Values estimated by a neural network

According to ML-r²SCAN+rVV10, monolayer HfSe2 on Cu3Au(111) has a unrelaxed work of separation of 0.75 J/m².